{"formula": "Ti2AlN/O-terminated diamond(111) contact", "xc": "ML-DFT-r2SCAN", "interfacial energy γ [J/m2]": -7.10}
{"formula": "I-42d CuPN2(101) with a Fm-3m MgO(100) overlayer", "xc": "ML-r2SCAN+rVV10 with HSE06 band edges", "VBO (film − the substrate) [eV]": -1.23}